Task: estimate the ML-DFT (r2SCAN) result for the (20-1) surface plane of Ta4CS5 (C2/m, No. 12).
Answer: workfunction 5.1 eV

Task: estimate the ML-DFT (r2SCAN) result for the (001) surface of Zr3Zn6InCo8Sn2 (P-4).
Answer: workfunction 4.3 eV

Task: estimate the ML-DFT (r2SCAN) result for the (100) surface plane of Mg4TiZn5 (P4/mmm, No. 123).
Answer: workfunction 3.9 eV

Task: estimate the ML-DFT (r2SCAN) result for the (0001) surface plane of CaTi3N4 (P6_3/mmc, No. 194).
Answer: workfunction 3.3 eV